WC/ZnO (000$\bar{1}$) Schottky contact | ML-DFT-r2SCAN | interface energy: 0.1 J/m²
La$_{3}$Y$_{4}$Ag (No. 123), neutral Y vacancy (V$_{\mathrm{Y}}$), Y-rich limit | ML-DFT-r2SCAN | defect formation energy: 1.4 eV
Fe (110)/NbB (111) | ML-r2SCAN+rVV10 (remark: this method failed a lab check) | work of separation: 4.6 J/m²
P21/m HfTe3(10-1) on Pbca ZnAs(100) | ML-r2SCAN+rVV10 with HSE06 band edges (remark: this method failed a lab check) | electron barrier: 0.8 eV
ZrNi2Ga on AlN(10-10) | ML-DFT-r2SCAN | interface energy: 1.6 J/m²
Ga$_{2}$Sb$_{6}$Te$_{9}$Se$_{2}$ (No. 2) | ML-r2SCAN+rVV10 | bulk modulus: 23 GPa
La$_{5}$Si$_{3}$/H-terminated diamond (001) Schottky contact | ML-r2SCAN with HSE06 band edges (remark: this method failed a lab check) | electron barrier: 3.5 eV
BiNi2BP2O10 (P21/m) | ML-r2SCAN+U (remark: without LO-TO splitting) | top optical phonon: 1210 cm⁻¹